Estimates from a network trained on simulations for materials that may not exist (not first-principles results):

Q: What does ML-r²SCAN+rVV10 give for double-layer CuAlP₂Se₆ (remark: this method failed a lab check)?
A: The separation work is 0.270 J/m².

Q: What does ML-r²SCAN+rVV10 give for the (001) surface of Zr6Al4Sn2As7 (Pm)?
A: The surface formation energy is 0.97 J/m².

Q: What does ML-DFT-r2SCAN give for Sc₂NiPtIn₄ (Amm2)?
A: The elastic shear modulus is 41.1 GPa.

Q: What does ML-r²SCAN+rVV10 give for an InSiTe₃(0001)/Ra(100) stack (remark: this method failed a lab check)?
A: The interface separation energy is 1.45 J/m².

Q: What does ML-r²SCAN+rVV10 give for CuZn(110) on YF3(111) (β-YF3 structure) (remark: this method failed a lab check)?
A: The work of interfacial separation per unit area is 0.49 J/m².

Q: What does ML-DFT-r2SCAN give for a (111) slab of CuMg₃₁O₃₂ (Pm-3m)?
A: The surface formation energy is 1.90 J/m².

Task: estimate the ML-r²SCAN+rVV10 result for a BeO(10-10)/MgO(100) stack, lattice match 2 (remark: this method failed a lab check).
Answer: interface separation energy 0.88 J/m²

Task: estimate the ML-DFT-HSE06 result for Hf₆Zr₇V₃Se₁₆ (I4/mmm).
Answer: predicted electronic band gap 0.00 eV

Q: What does ML-DFT-r2SCAN give for YMgCo₄ (F-43m)?
A: The elastic shear modulus is 30.9 GPa.

Q: What does ML-DFT-r2SCAN give for vanadium in platinum at 500 K?
A: The free energy of grain boundary segregation is -0.01 eV.

Q: What does ML-r²SCAN+rVV10 give for a (102) slab of Pt₂NiGa (P4/mmm)?
A: The vacuum work function is 5.00 eV.

Task: estimate the ML-r²SCAN+rVV10 result for In₂YAlP₄ (I-4).
Answer: elastic shear modulus 20.8 GPa

Task: estimate the ML-r²SCAN+rVV10 result for a dilute Nb solute in Sb (R-3m).
Answer: solution energy relative to the elemental solute 1.64 eV

Q: What does ML-r²SCAN+rVV10 with HSE06 band edges give for InP(110) on top of LaCrO₃(100)?
A: The valence-band offset (film minus the substrate) is 1.70 eV.

Task: estimate the ML-DFT-r2SCAN result for SrCu5Ge2 (Immm).
Answer: ρ(300 K) 15.0 μΩ·cm

Task: estimate the ML-DFT-r2SCAN result for ZnW on amorphous Al2O3 (remark: a learned potential made the glass).
Answer: work of separation with slabs frozen at the interface geometry 1.00 J/m²